Estimates for ideal, clean interfaces

compound, theory, remark, W_sep [J m⁻²]
TaN(101̄0) [P6̄2m] grown on Cu₂CdSiS₄(110), estimated r2SCAN+rVV10, this method failed a lab check: work of separation, 1.9
YZn(100) grown on Zr₂Se(110), estimated r2SCAN+rVV10, -, 2.7
CuAl₂(101) grown on VB(010), estimated r2SCAN+rVV10, -, 4
Ca(111) grown on Co₂MnAl(100), estimated r2SCAN+rVV10, -, 2.5